Output of a DFT surrogate for known or invented materials (not calculations):

At the ML-r2SCAN+rVV10 level, Cs6Ta2SnPtS12 in P-1 (at 300 K) shows a ρc_v of 1.18 MJ/(m³ K).

At the ML-r2SCAN level, Ra2AgIO6 in Fm-3m (at 300 K) shows a ρc_v of 2.23 MJ/(m³ K).

At the ML-r2SCAN level, RaGa2O4 in Cc (at 300 K) shows a ρc_v of 2.00 MJ/(m³ K).

According to ML-r2SCAN+U, Cs4TiO4 in P-42_1c (at 300 K) has a ρc_v of 1.45 MJ/(m³ K).

At the ML-r2SCAN+rVV10 level, MgBa3Te4 in P-43m (at 300 K) shows a ρc_v of 0.96 MJ/(m³ K).

According to ML-r2SCAN+rVV10, CdCl2 in Pnma (at 300 K) has a ρc_v of 1.60 MJ/(m³ K).

At the ML-r2SCAN+U level, Sr3Be2NiS6O24 in P-1 (at 300 K) shows a ρc_v of 2.16 MJ/(m³ K).

According to ML-r2SCAN, CdP2H14C19O8 in P3m1 (at 300 K) has a ρc_v of 1.62 MJ/(m³ K).

At the ML-r2SCAN+U level, NiGd2O4 in Fd-3m (at 300 K) shows a ρc_v of 2.44 MJ/(m³ K).

At the ML-r2SCAN+rVV10 level, Cs3Ru2Cl9 in P-43m (at 300 K) shows a ρc_v of 1.39 MJ/(m³ K).

According to ML-r2SCAN, NaCa3SbO6 in R-3c (at 300 K) has a ρc_v of 2.57 MJ/(m³ K).

According to ML-r2SCAN+rVV10, ZrTe2Br5 in C2/m (at 300 K) has a ρc_v of 1.21 MJ/(m³ K).